Surrogate-model predictions for real and hypothetical materials:

In0.3125Ga0.6875As0.5625P0.4375/Al0.875In0.125As heterojunction (substrate: GaAs(001)) / ML-HSE06 + spin-orbit coupling (remark: this method failed a lab check) / barrier height for electrons going from In0.3125Ga0.6875As0.5625P0.4375 to In0.125Al0.875As 0.20 eV
VN on AlGaAs2(001) / ML-r2SCAN / interfacial energy 0.76 J/m2
AgTaO3/K0.5Na0.5NbO3 on NdScO3(001) / an ML model of a dielectric-dependent hybrid + spin-orbit coupling (remark: this method failed a lab check) / barrier height for electrons going from AgTaO3 to K0.5Na0.5NbO3 -0.70 eV
Nb (110)/LiAlSi (110) stack / ML-r²SCAN+rVV10 with HSE06 band edges (remark: this method failed a lab check) / Schottky barrier height for electrons 0.09 eV
Mg4OF6 (P42/nmc) / ML-r2SCAN / enthalpy of formation -3.63 eV/atom
C8H6Br3NO (Pca21) / ML-r2SCAN / enthalpy of formation -0.08 eV/atom
Fe7Te6 (R3m), (0001) surface / ML-r2SCAN / surface energy per unit area 0.08 J/m2
β-Al1.25In0.5Ga0.25O3/β-In0.25Al0.75GaO3 heterojunction (substrate: β-Al1.5In0.5O3(−201)) / an ML model of a dielectric-dependent hybrid + spin-orbit coupling (remark: this method failed a lab check) / barrier height for holes going from β-Al1.25In0.5Ga0.25O3 to β-Al0.75In0.25GaO3 0.04 eV
Zn16Al16O15N16Se (Cm), neutral Se vacancy, Se-rich / ML-r2SCAN / energy of formation 3.81 eV
orthorhombic perovskite-type YAlO3 (100) with a Co (0001) overlayer / ML-r²SCAN+rVV10 with HSE06 band edges / Schottky barrier height for electrons 3.26 eV
Mg2GeS4 (I-4) / ML-HSE06 / ion-clamped dielectric constant 4.39
Na3MnCl5 (C222) / ML-r²SCAN+U+rVV10 / mh* 5.4 mₑ
LiO (10-10)/Na2Te (111) / ML-r²SCAN+rVV10 (remark: this method failed a lab check) / work of separation 0.44 J/m2
Y4Ti3O12 (P1) / ML-HSE06 / ion-clamped dielectric constant 4.38
a-MgZrO3 on GaN / ML-r²SCAN with hybrid band edges (remark: a learned potential made the glass; this method failed a lab check) / barrier height for electrons going from GaN to MgZrO3 1.53 eV
La4AlCu27Ag6Te39 (Pmmm) / ML-r2SCAN / K0 51.9 GPa
BGa3O6 (P-1) / ML-r2SCAN / ion-clamped dielectric constant 3.53
FeCoZrNb metallic glass (atomic ratio Fe:Co:Zr:Nb = 64:22:9:5) / ML-r2SCAN (remark: a learned potential made the glass) / mass density (ρ) 7.86 g/cm³
Gd2BiO2 (001)/AgAlS2 (101) stack / ML-r²SCAN+rVV10 with HSE06 band edges (remark: this method failed a lab check; 4f levels left out) / Schottky barrier height for electrons 0.85 eV
In0.125Ga0.875As0.75P0.25/Ga0.9375In0.0625Sb heterojunction (substrate: GaP0.125Sb0.875(001)) / ML-HSE06 + spin-orbit coupling (remark: this method failed a lab check) / barrier height for electrons going from In0.125Ga0.875As0.75P0.25 to In0.0625Ga0.9375Sb 0.65 eV
GaNi15Zn4 (P4/mmm) / ML-r2SCAN / G 83 GPa
a-Al2O3 covered by largely disordered Ca3Ba, with 2 O/nm² at the interface / ML-r2SCAN (remark: a learned potential made the glass) / unrelaxed interfacial separation energy per unit area 2.88 J/m2
NaCl (110)/CaMg2As2 (0001) / ML-r²SCAN+rVV10 (remark: this method failed a lab check) / work of separation 0.55 J/m2
Cu2ZnSnTe3Se (P1), temperature: 300 / ML-r2SCAN / isotopically pure average lattice thermal conductivity at 300 K (r2SCAN, BTE) 7.1 W/m·K